Estimates, from a fitted model

For each compound: ML-estimated melting point [kelvins]; ML-estimated rigidity [GPa]; ML-estimated highest zone-center phonon frequency [cm⁻¹]; ML-estimated enthalpy of formation [eV/atom]; ML-estimated bulk modulus B [GPa]
intermetallic HfAu₂, 2014 48 147 -0.60 170
I3OAs, 438 6.5 670 -0.43 11
neodymium titanium sulfide Nd₂Ti₂S₇, 1556 37 392 -1.9 80
AsHO₃, 670 33 2155 -1.3 45
RuC, 2108 160 585 0.11 310
niobium oxide Nb₅O₆, 2154 120 630 -2.3 240
Fm-3m Rb2TeF6, 820 9 539 -2.6 19
Eu26Al8Tl9, 1085 17 159 -0.46 28
gadolinium nickel silicide GdNiSi, 1665 53 331 -0.8 110
potassium cerium iodide K₃CeI₆, 857 5.7 159 -1.7 12
Ca(CoSe₂)₂, 1216 27 281 -0.78 59
AsRu₃Br₁₂, 539 7.8 320 -0.48 14
intermetallic HoMgNb, 1346 31 262 -0.03 65
intermetallic LuZn₂, 1334 44 194 -0.42 77
SbBr5, 317 4.5 270 -0.47 7.8
intermetallic CaGa₀.₄Al₀.₆, 1063 25 298 -0.41 39